Wherever a method is named below, the value is a machine-learned estimate of what it would give, not a calculation or measurement. Some random noise has been added.

For Ru on Si's site next to Sr on Si's site in diamond cubic Si (Fd-3m), the complex binding energy (neutral defects, positive means attraction) at the ML-HSE06 hybrid DFT level of theory is 1.9 eV.
With ML-HSE06 hybrid DFT, the E$_{bind}$ (neutral pair from neutral constituents, energy cost of separating the pair) for a pair made of W on a lattice site and interstitial vanadium in α-Ge is 2.3 eV.
The short answer is that the ML-HSE06 hybrid DFT binding energy (positive if they attract) (between neutral defects) for the Ga_Si-Co_i associate in diamond cubic silicon is 1.3 eV.
ML-HSE06 hybrid DFT predicts the pair binding energy for neutral defects (positive means attraction) for C on Ge's site next to Co on Si's site in zinc-blende SiGe (F-43m, an ordered alloy) to be 0.2 eV.
Going by ML-HSE06 hybrid DFT, the binding energy (positive if they attract) (between neutral defects) for substitutional Mn next to substitutional Sb (MnGe–SbGe) in diamond-cubic germanium (Fd-3m) should be 1.6 eV.
When a Fe substitutional adjacent to an As substitutional in diamond cubic silicon is treated with ML-HSE06 hybrid DFT, the pair binding energy for neutral pair from neutral constituents (isolated defects minus complex) is about 1.7 eV.
For a vacant site bordered by two S and two Mg in substitutional positions in silicon-I (remark: all defects neutral), the ML-HSE06 hybrid DFT total binding energy is about 8.3 eV.
The binding energy E_b for neutral pair from neutral constituents (energy cost of separating the pair) for a Ge vacancy defect adjacent to a Hf-for-Si substitution in zinc-blende Si0.5Ge0.5 (F-43m, no. 216, ordered alloy), according to ML-HSE06 hybrid DFT, is 2.9 eV.
When interstitial B next to interstitial Mo in diamond cubic Si (Fd-3m) is treated with ML-HSE06 hybrid DFT, the binding energy (positive if they attract) (between neutral defects) is about 1.92 eV.
When an interstitial Al atom held at a vacancy decorated with one Al on adjacent substitutional sites in Ge is treated with ML-HSE06 hybrid DFT, the interstitial binding energy (relative to the existing neutral cluster and a distant neutral interstitial, positive if bound) is 4.6 eV.
In ML-HSE06 hybrid DFT, the binding energy Eb (neutral pair from neutral constituents, positive if bound) associated with the niobium–boron complex (Nb_Ge–B_i) in α-Ge is about 2.00 eV.
Q: What is the ML-HSE06 hybrid DFT complex binding energy (neutral defects, positive means attraction) for a nearest-neighbor As_{Si}–Pd_{Si} pair in Si-I? A: about 1.6 eV.
The ML-HSE06 hybrid DFT data give the binding energy (positive if they attract) (between neutral defects) for Se on Si's site next to interstitial S in zinc-blende SiGe (F-43m, an ordered alloy) as about 0.9 eV.
